{"compound": "In2V3O8", "space_group": "Pbcm, #57", "method": "ML-r2SCAN+U shifted to the HSE06 gap", "refractive index extrapolated to infinite wavelength": 2.42}
{"compound": "TlCdBiTe3", "space_group": "P2_1/m, #11", "method": "ML-r2SCAN+rVV10 shifted to the HSE06 gap", "refractive index extrapolated to infinite wavelength": 3.83}
{"compound": "Ca3MgO4", "space_group": "Pca21", "method": "ML-r2SCAN shifted to the HSE06 gap", "refractive index extrapolated to infinite wavelength": 1.78}
{"compound": "Pt3(PF6)Cl2", "space_group": "C2/m, #12", "method": "ML-r2SCAN shifted to the HSE06 gap", "refractive index extrapolated to infinite wavelength": 2.30}
{"compound": "Ca2SF2", "space_group": "I4/mmm, #139", "method": "ML-r2SCAN shifted to the HSE06 gap", "refractive index extrapolated to infinite wavelength": 1.90}
{"compound": "Ba2MnF6", "space_group": "Cmce", "method": "ML-r2SCAN shifted to the HSE06 gap", "refractive index extrapolated to infinite wavelength": 1.540}
{"compound": "Sm2SeO6", "space_group": "C2/c, #15", "method": "ML-r2SCAN shifted to the HSE06 gap", "refractive index extrapolated to infinite wavelength": 1.92}
{"compound": "Sc2I2Cl", "space_group": "C2/m, #12", "method": "ML-r2SCAN+rVV10 shifted to the HSE06 gap", "refractive index extrapolated to infinite wavelength": 2.74}
{"compound": "Ba6Al4GeSb4", "space_group": "Pm", "method": "ML-r2SCAN shifted to the HSE06 gap with spin–orbit coupling", "refractive index extrapolated to infinite wavelength": 3.78}
{"compound": "Na2In2Te3Se", "space_group": "C2", "method": "ML-r2SCAN+rVV10 shifted to the HSE06 gap", "refractive index extrapolated to infinite wavelength": 2.43}
{"compound": "Mn2Ge3O8", "space_group": "C2/m, #12", "method": "ML-r2SCAN+U shifted to the HSE06 gap", "refractive index extrapolated to infinite wavelength": 1.87}
{"compound": "Th3H6N4O3", "space_group": "C2/c", "method": "ML-r2SCAN+rVV10 shifted to the HSE06 gap", "refractive index extrapolated to infinite wavelength": 2.01}